Machine-learning estimates, not calculations

| Crystal | Symmetry | Case | Theory | Remark | Transition level above valence band (-2/-4) [eV] |
|---|---|---|---|---|---|
| monoclinic HfO2 | P21/c | B on Hf's site next to interstitial N | ML-estimated HSE | shallow levels aren't counted | 3.98 |